ML-r2SCAN+rVV10 with HSE06 band edges predicts that the titanium dioxide (100) [P42/mnm]/copper gallium telluride (110) [I-42d] interface has a valence band offset Ev(TiO2) − Ev(CuGaTe2) of -2.89 eV. ML-r2SCAN+rVV10 with HSE06 band edges gives a S-site vacancy (VS) in Sc2TeS2 (R-3m) (growth conditions most conducive to defect formation) (remark: further charges may be stable) a formation energy (EF = Eg/2) of 1.21 eV. ML-r2SCAN gives a (211) slab of Sm3Si2B12 (I213) a surface energy of 1.74 J/m². an ML model of a dielectric-dependent hybrid with spin–orbit coupling gives the Ba0.5Sr0.5Sn0.5Ti0.5O3/PbTi0.25Hf0.75O3 interface, strained to KTa0.75Nb0.25O3 (001) (remark: this method failed a lab check) a valence band offset Ev(Ba0.5Sr0.5Sn0.5Ti0.5O3) − Ev(PbHf0.75Ti0.25O3) of -1.20 eV. ML-r2SCAN+rVV10 gives the (131) surface of K2Y2UTe6 (C2/m) a VBM depth below vacuum of 4.52 eV. ML-r2SCAN predicts that In5Ni2Ca (Immm) has a ΔEf of -0.28 eV/atom. ML-r2SCAN gives Al3Ir2Sr2 (C2/m) a shear modulus of 42.2 GPa. ML-r2SCAN+rVV10 predicts that SH3Cl (P-3m1) has a mh* of 2.13 m_0. ML-r2SCAN predicts that PbCuSi4O10 (P4/ncc) (at 300 K) has an isotopically pure lattice thermal conductivity of 1.35 W/(m·K). ML-r2SCAN predicts that Fe5Ta4Zr (P4/mmm) has a shear modulus of 77 GPa. ML-r2SCAN+rVV10 gives MgGe4Se5 (R-3m) a mh* of 0.199 m_0. ML-PBEsol gives the (131) surface of ScSi2 (Cmcm) an E_vac − EF of 4.07 eV. ML-r2SCAN predicts that a neutral O-site vacancy (VO) in Ra2SO5 (C2/m) (O-rich growth conditions) has an energy of formation of 2.52 eV. ML-r2SCAN gives TlBa3RhO6 (R-3c) a ΔEf of -2.12 eV/atom. ML-r2SCAN predicts that Pt8PdLa5Ba5Se (P41) has a bulk modulus B of 60 GPa. ML-r2SCAN predicts that GaNi2Si (P21) has a bulk modulus B of 181 GPa. ML-r2SCAN gives a (102) slab of Mg4YSi3 (P4/mmm) a surface energy of 0.85 J/m². ML-r2SCAN+rVV10 gives C7H4N2F2 (I212121) a bulk modulus B of 13.9 GPa. ML-r2SCAN predicts that a neutral O vacancy in SrAs2O6 (P-31m) (O-rich) has an energy of formation of 4.15 eV. ML-r2SCAN+rVV10 gives thallium arsenic selenide (Tl3AsSe3) (R3m) a mh* of 0.59 m_0. an ML model of a dielectric-dependent hybrid with spin–orbit coupling gives β-Al0.75In0.5Ga0.75O3/β-Al1.5Ga0.5O3 on β-Co2O3(010) (remark: this method failed a lab check) a conduction band offset Ec(β-Al1.5Ga0.5O3) − Ec(β-Al0.75In0.5Ga0.75O3) of 1.51 eV. ML-r2SCAN+rVV10 with HSE06 band edges gives the NaInSe2(10-14) [R-3m]/cadmium telluride (110) [F-43m] interface a valence band offset Ev(NaInSe2) − Ev(CdTe) of -0.80 eV. ML-r2SCAN predicts that a (110) slab of Ni2Ta3Ti (Fmm2) has a surface energy of 2.70 J/m². ML-r2SCAN predicts that La5Si3 on 6H-SiC(0001) has an interfacial energy γ of 1.51 J/m². ML-RPBE predicts that the (310) surface of Y4Ir7Ge6 (Im-3m) has an adsorption energy of CO calculated with the RPBE functional of -2.05 eV. ML-r2SCAN gives CaAgScSe3 (Cmcm) a predicted bandgap energy of 1.24 eV. ML-r2SCAN gives YFeSb2Pd2Rh3 (I4/mmm) a bulk resistivity at room temperature of 43.0 micro-ohm cm. ML-r2SCAN predicts that Al3ZrY2 (R-3m) has a free-carrier plasma frequency of 3.27 eV. ML-r2SCAN predicts that Ga6MnNd2 (Fm-3m) has a shear modulus of 47.5 GPa. ML-r2SCAN gives the (11-23) surface of Li2Hf2RhPtAlSn (R3m) a VBM depth below vacuum of 3.44 eV. ML-r2SCAN+rVV10 predicts that a-LaHfAlOx (La:Hf:Al = 45:35:20) (remark: a learned potential made the glass) has a Young's modulus (Y) of 104 GPa. ML-r2SCAN+rVV10 with HSE06 band edges gives titanium(0001) on silica(0001) (quartz structure) a Schottky barrier Φn of 2.12 eV.